Machine-learning estimates, not calculations

crystal  space group  system  functional  remark  result
monoclinic HfO$_2$  -  Mo–Si complex (MoHf–SiHf)  ML-DFT-HSE06  shallow levels aren't counted  transition level above valence band (-1/-2) 4.85 eV
alpha-quartz SiO2  P3221  As on O's site next to Zr on Si's site  estimated DFT-HSE06  shallow levels aren't counted  transition level above valence band (0/-1) 4.01 eV